At the ML-r2SCAN level, CaInAlSi (space group Cmc21) shows an interband ε2 (3 eV) of 19.

According to ML-r2SCAN, Y2Ni3P4 (space group P-4m2) has an interband ε2 (3 eV) of 12.

At the ML-r2SCAN level, BaCrMg2 (space group P4/mmm) shows an interband ε2 (3 eV) of 9.

According to ML-r2SCAN, ZnGaC (space group I4mm) has an interband ε2 (3 eV) of 12.

According to ML-r2SCAN, BaGaIr2 (space group R-3m) has an interband ε2 (3 eV) of 10.

According to ML-r2SCAN, Ca4Mg2Ag10Pt3Au13 (space group Cmmm) has an interband ε2 (3 eV) of 7.3.

At the ML-r2SCAN level, CdSc3In4 (space group C2/c) shows an interband ε2 (3 eV) of 15.

At the ML-r2SCAN+rVV10 level, Ba7Ge3N2 (space group Cmmm) shows an interband ε2 (3 eV) of 10.

According to ML-r2SCAN+rVV10, Y4BiAu2As (space group P42/mnm) has an interband ε2 (3 eV) of 12.

At the ML-r2SCAN level, PdAu2Bi2 (space group C2/m) shows an interband ε2 (3 eV) of 13.

At the ML-r2SCAN level, Ti2NbAl (space group P4/mmm) shows an interband ε2 (3 eV) of 19.

According to ML-r2SCAN, Li7Ca2Mg2Ag3Sn2 (space group Cmmm) has an interband ε2 (3 eV) of 8.

According to ML-r2SCAN, AuCu2Se2 (space group I4/mmm) has an interband ε2 (3 eV) of 7.2.

At the ML-r2SCAN level, Ta2YN (space group R3m) shows an interband ε2 (3 eV) of 13.

According to ML-r2SCAN, Y3Sc4As2Pd12Rh2 (space group I4mm) has an interband ε2 (3 eV) of 14.

At the ML-r2SCAN level, VHfN2 (space group P-31m) shows an interband ε2 (3 eV) of 7.3.

According to ML-r2SCAN, WIr8 (space group I4/mmm) has an interband ε2 (3 eV) of 26.

According to ML-r2SCAN, La3YbNi24P14 (space group Pm) has an interband ε2 (3 eV) of 10.

At the ML-r2SCAN level, LaTl2BN (space group Cmcm) shows an interband ε2 (3 eV) of 9.

According to ML-r2SCAN, Sc2RhAg (space group Fm-3m) has an interband ε2 (3 eV) of 9.

At the ML-r2SCAN+rVV10 level, Y6Ge2TeS3 (space group P-3m1) shows an interband ε2 (3 eV) of 7.2.

At the ML-r2SCAN level, Hf4Mg6NbReC12 (space group Amm2) shows an interband ε2 (3 eV) of 10.

According to ML-r2SCAN, Hf4Co4Si7 (space group I4/mmm) has an interband ε2 (3 eV) of 14.

At the ML-r2SCAN level, Re5Zn2Rh3 (space group R-3m) shows an interband ε2 (3 eV) of 24.

According to ML-r2SCAN, Si2Ga2Ta (space group C2/c) has an interband ε2 (3 eV) of 25.

According to ML-r2SCAN, BaNb2Al20 (space group Fd-3m) has an interband ε2 (3 eV) of 20.

At the ML-r2SCAN level, La2CuAgGa2 (space group P3m1) shows an interband ε2 (3 eV) of 9.

At the ML-r2SCAN level, ScTiPt6 (space group P4/mmm) shows an interband ε2 (3 eV) of 27.

At the ML-r2SCAN level, ScRh3 (space group Pm-3m) shows an interband ε2 (3 eV) of 14.

According to ML-r2SCAN, Ni2Au8Sn3 (space group Cmmm) has an interband ε2 (3 eV) of 11.

According to ML-r2SCAN, ScAu (space group Cmcm) has an interband ε2 (3 eV) of 6.8.

At the ML-r2SCAN level, ReSn2 (space group C2/m) shows an interband ε2 (3 eV) of 21.